Approximate values from a learned model for known or invented materials (not first-principles results).

## ZnIn2Si12Ni9 (Pm)
ML-r2SCAN results
ρ(300 K): 15.0 uOhm cm

## Pm-3m ScPt3(100) on I-42d CuInTe2(110)
ML-r2SCAN+rVV10 with HSE06 band edges results
remark: this method failed a lab check
barrier height ΦBn: 0.27 eV